Estimates, from a fitted model

For each compound: ML-estimated band gap [eV]; ML-estimated fusion temperature [kelvin]; ML-estimated polycrystalline bulk modulus [GPa]
Cs0.032K0.768Fe1.6Se2: 0.59 1100 21
cubic GaAs0.97N0.03 (space group F-43m): 1.2 1400 75
KGeAsSe5: 1.8 730 17
Si0.9O0.1: 1.0 1300 90
ZnInAlSe4: 2.5 1400 42
Eu2Hf2O7: 3.4 2500 180
CrSnSbS4: 1.0 1100 45
ReOSe: 1.0 1700 150